# Values estimated by a neural network for real and hypothetical materials

| formula | method | electron barrier [eV] |
|---|---|---|
| K(110) bonded to Y2SiO5(−111) | ML-r2SCAN+rVV10 with HSE06 band edges | 1.70 |
| Sb(0001) bonded to Sr-ended SrHfO3(010) | ML-r2SCAN+rVV10 with HSE06 band edges | 3.81 |
| Ir(001) bonded to diamond-type C(111) | ML-r2SCAN+rVV10 with HSE06 band edges | 4.08 |
| CuPd(110) bonded to K-ended KMgF3(001) | ML-r2SCAN+rVV10 with HSE06 band edges | 5.57 |
| CuZn(110) bonded to CuAlO2(01−12) | ML-r2SCAN+rVV10 with HSE06 band edges | 1.74 |
| Y(0001) bonded to polar orthorhombic hafnia-type ZrO2(100) | ML-r2SCAN+rVV10 with HSE06 band edges | 0.98 |
| Nb(110) bonded to KBr(110) | ML-r2SCAN+rVV10 with HSE06 band edges | 1.28 |
| Mo(110) bonded to Ca-ended CaTiO3(010) | ML-r2SCAN+rVV10 with HSE06 band edges | 0.35 |
| Sb(0001) bonded to PbWO4(001) | ML-r2SCAN+rVV10 with HSE06 band edges | 1.23 |
| CuZn(110) bonded to NaTaO3(120) | ML-r2SCAN+rVV10 with HSE06 band edges | 0.13 |
| NiAl(110) bonded to β-gallia-type Ga2O3(100) | ML-r2SCAN+rVV10 with HSE06 band edges | 0.29 |
| Na(110) on LiGaO2(100) (β-NaFeO2 structure) | ML-r2SCAN+rVV10 with HSE06 band edges | 0.89 |
| Pt3Sn(111) on TiO2(110) (brookite structure) | ML-r2SCAN+rVV10 with HSE06 band edges | 0.61 |
| Pt(111) bonded to Ti-ended CaTiO3(010) | ML-r2SCAN+rVV10 with HSE06 band edges | 1.11 |
| Ag(111) on YF3(111) (β-YF3 structure) | ML-r2SCAN+rVV10 with HSE06 band edges | 4.26 |
| NiAl(110) bonded to BaF2(111) | ML-r2SCAN+rVV10 with HSE06 band edges | 2.83 |
| Na(110) on SiO2(0001) (quartz structure) | ML-r2SCAN+rVV10 with HSE06 band edges | 0.83 |
| Zn(0001) on Al-ended LiAlO2(101) (γ-LiAlO2 structure) | ML-r2SCAN+rVV10 with HSE06 band edges | 2.74 |
| Cu(001) on KBr(110) (rock salt structure) | ML-r2SCAN+rVV10 with HSE06 band edges | 2.07 |
| Ni(001) bonded to Ta3N5(110) | ML-r2SCAN+rVV10 with HSE06 band edges | 0.52 |
| Pb(111) bonded to InTaO4(010) | ML-r2SCAN+rVV10 with HSE06 band edges | 1.93 |
| Sn(100) bonded to LaPO4(001) | ML-r2SCAN+rVV10 with HSE06 band edges | 3.18 |
| W(110) bonded to BaO(001) | ML-r2SCAN+rVV10 with HSE06 band edges | 0.45 |
| Ni(001) bonded to Zr-ended CaZrO3(010) | ML-r2SCAN+rVV10 with HSE06 band edges | 2.39 |